At the ML-r2SCAN+rVV10 level, amorphous As30In4Se66 (remark: a learned potential made the glass) shows a mass density of 4.51 g/cm³.
At the ML-r2SCAN+rVV10 level, a-Ca$_{0.78}$B$_{0.22}$O$_{0.412}$N$_{0.465}$ (remark: a learned potential made the glass) shows a mass density of 2.70 g/cm³.
According to ML-r2SCAN+rVV10, a-(SiO$_2$)$_{0.82}$(SrO)$_{0.18}$ (remark: a learned potential made the glass) has a mass density of 2.71 g/cm³.
At the ML-DFT-r2SCAN level, amorphous Co$_{68}$Ta$_9$Fe$_7$B$_{16}$ alloy (at.%) (remark: a learned potential made the glass) shows a mass density of 9.68 g/cm³.
According to ML-DFT-r2SCAN, amorphous Co$_{54}$Cr$_{38}$B$_8$ alloy (at.%) (remark: a learned potential made the glass) has a mass density of 7.72 g/cm³.
At the ML-r2SCAN+rVV10 level, a-La$_{34}$As$_{15}$Te$_{36}$Se$_{15}$ (at.%) (remark: a learned potential made the glass) shows a mass density of 5.86 g/cm³.
At the ML-r2SCAN+rVV10 level, a-Si$_{0.59}$B$_{0.41}$O$_{1.013}$N$_{0.522}$ (remark: a learned potential made the glass) shows a mass density of 2.26 g/cm³.
At the ML-r2SCAN+rVV10 level, a-(ZrO$_2$)$_{0.81}$(CaO)$_{0.13}$(TiO$_2$)$_{0.06}$ (remark: a learned potential made the glass) shows a mass density of 5.10 g/cm³.
At the ML-r2SCAN+rVV10 level, amorphous Ta54Y46 oxide (remark: a learned potential made the glass) shows a mass density of 7.00 g/cm³.
At the ML-r2SCAN+rVV10 level, a-(La$_2$O$_3$)$_{0.322}$(SiO$_2$)$_{0.63}$(Ta$_2$O$_5$)$_{0.048}$ (remark: a learned potential made the glass) shows a mass density of 4.94 g/cm³.
According to ML-r2SCAN+rVV10, a-(La$_2$O$_3$)$_{0.562}$(SiO$_2$)$_{0.438}$ (remark: a learned potential made the glass) has a mass density of 5.49 g/cm³.
According to ML-r2SCAN+rVV10, a-Y$_{0.91}$Ba$_{0.09}$O$_{0.582}$N$_{0.582}$ (remark: a learned potential made the glass) has a mass density of 5.02 g/cm³.
At the ML-r2SCAN+rVV10 level, a-Hf$_{0.62}$Y$_{0.38}$O$_{1.362}$N$_{0.299}$ (remark: a learned potential made the glass) shows a mass density of 7.96 g/cm³.
At the ML-r2SCAN+rVV10 level, a-Zr$_{0.73}$Hf$_{0.15}$Al$_{0.06}$Si$_{0.06}$O$_{0.406}$N$_{1.043}$ (remark: a learned potential made the glass) shows a mass density of 6.09 g/cm³.
According to ML-r2SCAN+rVV10, amorphous Hf66Al34 oxynitride with 22% N (remark: a learned potential made the glass) has a mass density of 8.00 g/cm³.
According to ML-r2SCAN+rVV10, amorphous Sn80Ge11W7Zn2 oxide (remark: a learned potential made the glass) has a mass density of 6.34 g/cm³.
According to ML-r2SCAN+rVV10, amorphous Ni81Al19 oxynitride with 31% N (remark: a learned potential made the glass) has a mass density of 5.10 g/cm³.
According to ML-r2SCAN+rVV10, amorphous Sb37Si15Se36S12 (remark: a learned potential made the glass) has a mass density of 4.42 g/cm³.
At the ML-r2SCAN+rVV10 level, a-Al$_{0.74}$Si$_{0.17}$Hf$_{0.09}$O$_{0.716}$N$_{0.61}$ (remark: a learned potential made the glass) shows a mass density of 3.88 g/cm³.
According to ML-r2SCAN+rVV10, a-(SiO$_2$)$_{0.844}$(Al$_2$O$_3$)$_{0.098}$(P$_2$O$_5$)$_{0.058}$ (remark: a learned potential made the glass) has a mass density of 2.28 g/cm³.
According to ML-r2SCAN+rVV10, a-Al$_8$Se$_{92}$ (at.%) (remark: a learned potential made the glass) has a mass density of 4.10 g/cm³.
At the ML-r2SCAN+rVV10 level, a-(Y$_2$O$_3$)$_{0.243}$(WO$_3$)$_{0.365}$(SiO$_2$)$_{0.284}$(B$_2$O$_3$)$_{0.108}$ (remark: a learned potential made the glass) shows a mass density of 4.74 g/cm³.
At the ML-r2SCAN+rVV10 level, amorphous Mg68Zr19La13 oxide (remark: a learned potential made the glass) shows a mass density of 4.22 g/cm³.
At the ML-r2SCAN+rVV10 level, a-In$_9$P$_{13}$Te$_{48}$Se$_{30}$ (at.%) (remark: a learned potential made the glass) shows a mass density of 5.12 g/cm³.
At the ML-r2SCAN+rVV10 level, a-(Ta$_2$O$_5$)$_{0.481}$(SiO$_2$)$_{0.45}$(Bi$_2$O$_3$)$_{0.07}$ (remark: a learned potential made the glass) shows a mass density of 6.12 g/cm³.
According to ML-r2SCAN+rVV10, a-Ga$_{16}$Ge$_8$Te$_{38}$Se$_{38}$ (at.%) (remark: a learned potential made the glass) has a mass density of 5.04 g/cm³.
At the ML-r2SCAN+rVV10 level, a-Ti$_{15}$Ge$_{52}$Se$_{33}$ (at.%) (remark: a learned potential made the glass) shows a mass density of 4.86 g/cm³.
At the ML-r2SCAN+rVV10 level, a-La$_{0.97}$Hf$_{0.03}$O$_{1.34}$N$_{0.117}$ (remark: a learned potential made the glass) shows a mass density of 6.26 g/cm³.
According to ML-r2SCAN+rVV10, a-P$_2$O$_5$–Ta$_2$O$_5$ (93 mol% P$_2$O$_5$, 7 mol% Ta$_2$O$_5$) (remark: a learned potential made the glass) has a mass density of 2.85 g/cm³.
At the ML-r2SCAN+rVV10 level, a-(In$_2$O$_3$)$_{0.262}$(ZnO)$_{0.483}$(HfO$_2$)$_{0.174}$(Ga$_2$O$_3$)$_{0.081}$ (remark: a learned potential made the glass) shows a mass density of 6.74 g/cm³.
According to ML-r2SCAN+rVV10, amorphous Ge76Si24 oxynitride with 37% N (remark: a learned potential made the glass) has a mass density of 3.99 g/cm³.
At the ML-DFT-r2SCAN level, amorphous W$_{77}$B$_{23}$ alloy (at.%) (remark: a learned potential made the glass) shows a mass density of 16.65 g/cm³.